* (411) Sc3Pt4Si4 surface (Immm): ML-r2SCAN work function 4.20 eV
* Ba2BNbO6 (Fm-3m), H dopant on an O site (HO): ML-r²SCAN with HSE06 band edges (remark: further charges may be stable) charge-state transition level (+/0) referenced to the VBM 3.55 eV
* TbZnIn5 (P4/mmm): ML-r2SCAN electrical resistivity at 300 K 19.8 uOhm cm
* Sr6Ca3Zn3Ge4C4O28 (P1): ML-r2SCAN ε_elec from r2SCAN 3.19
* (10-1) La3ScS6 surface (P2_1/m): ML-r²SCAN+rVV10 surface energy 0.81 J/m2
* amorphous ZrO2/Ta3Ru interface: ML-r2SCAN (remark: a learned potential made the glass) W_sep (unrelaxed) 3.58 J/m2
* Gd2O2Te (I4/mmm): ML-r²SCAN+rVV10 hole effective mass 0.49 mₑ
* amorphous silicon tantalum aluminum oxynitride (Si0.71Ta0.18Al0.11O1.017N0.678): ML-r2SCAN (remark: a learned potential made the glass) formation energy -2.08 eV per atom
* Ca2BCrO5 (Ima2): ML-r²SCAN+U hole effective mass 3.4 mₑ
* (01-13) Sc3TeCl7 surface (P3m1): ML-RPBE RPBE ΔE_ads(*O) 0.74 eV
* Ba2MgBiSb (Cmc21), Ni on Bi's site: ML-DD-RSH-CAM (remark: further charges may be stable) charge-state transition level (+/0) referenced to the VBM 0.09 eV
* monolayer MoSSe (Se side down) on Pb(111): ML-r²SCAN+rVV10 W_ad (unrelaxed) 0.42 J/m2